Mg5O4(OH)F [P-3m1] | ML-r²SCAN and r²SCAN+rVV10 | static k value: 8.9
LaFeN₃ [P1] | ML-r²SCAN and HSE06 | static k value: 24.3
Zr3SiO8 [I-42m] | ML-DFT-HSE06 | static k value: 21.1
KCsO₂ [Cmcm] | ML-DFT-r2SCAN | static k value: 8.2
BaCa₂Sc₃Ag₃S₉ [C2] | ML-r²SCAN and r²SCAN+rVV10 | static k value: 18.6
In₂V₄O₁₃ [P3m1] | ML-r²SCAN+U | static k value: 9.5
BaAg2SiS4 [I-42m] | ML-r²SCANh | static k value: 10.1
Nd₃O₄Br [Cmcm] | ML-DFT-r2SCAN | static k value: 13.2
KNa2Mg6Al3S12 [Amm2] | ML-r²SCAN and r²SCAN+rVV10 | static k value: 8.6
K₄Rb₂Ga₆Te₉ [C2/c] | ML-r²SCAN and r²SCAN+rVV10 | static k value: 11.1
CaY3Tl7Te9 [P42/m] | ML-r²SCAN and r²SCAN+rVV10 | static k value: 28.4
aluminum orthoborate (AlBO₃) [C2/c] | ML-r²SCAN+U and HSE06 | static k value: 8.1